crystal	symmetry	functional	magnitude of the spin polarization at the Fermi level [%]
Ti$_{4}$Pd$_{2}$Fe$_{7}$	R-3m, no. 166	ML-r2SCAN meta-GGA	21.6
Mn3Pt7	Cmmm	ML-r2SCAN meta-GGA	0.5